Learned estimates of DFT results (not first-principles results)

compound, space group, case, method, result
CrRbS2Sb2Se5, C2, -, ML-r²SCAN+rVV10, hole effective mass 2.05 m₀
calcium hexafluoroarsenate, P31, -, ML-r²SCAN, hole effective mass 42 m₀
BaZn(CO3)2, R3, -, ML-r²SCAN+rVV10, hole effective mass 3.04 m₀
O7OsPr3, Cmcm, carriers: both, "ML-HSE06 with spin-orbit coupling where it matters, averaged at 300 K", average effective mass of holes with the HSE06 hybrid functional 4.8 m₀
Be2MgS12Zn9, P-1, -, "ML-HSE06 with spin-orbit coupling where it matters, averaged at 300 K, over all directions", average effective mass of holes with the HSE06 hybrid functional 1.01 m₀
F4PbV, Cmcm, -, ML-r²SCAN+U, hole effective mass 22.2 m₀
B2CO, I-42d, -, ML-r²SCAN, hole effective mass 0.61 m₀
CuMg2N5P2, Cmc21, -, ML-r²SCAN, hole effective mass 2.05 m₀